Machine-learning estimates for possibly hypothetical materials (not calculations).

ML-DFT (r2SCAN) run on Ho3AlO6 (Cmc21), at 300 K finished: median group velocity of heat-carrying phonons = 2.81 km s⁻¹
ML-DFT (r2SCAN) run on cadmium vanadium oxide (Cd3V2O8) (Pm), temperature: 300 K finished: CV = 2.38 MJ/(m³ K)
ML-DFT (r2SCAN) run on PdAg2GeO4 (I222) finished: net magnetization = 0.000 Bohr magnetons per atom
ML-DFT (r2SCAN) run on SiV4S8 (I-4m2) finished: Ranganathan–Ostoja-Starzewski anisotropy index = 0.151
ML-r2SCAN+rVV10 run on Im-3m Li(100) on Im-3m Mo(110) finished: contact potential difference Φ(film) − Φ(substrate) = -1.66 eV
ML-r2SCAN shifted to the HSE06 gap run on RhNaSiO4 (Imma) finished: Abbe number = 24.2
ML-r2SCAN shifted to the HSE06 gap run on Ba2CeAg5S6 (C2/m) finished: static index of refraction (electronic only) = 2.36
ML-DFT (r2SCAN) run on InAsO4 (Pnc2), temperature: 300 K finished: percentage of lattice thermal conductivity from wave-like tunnelling = 3.2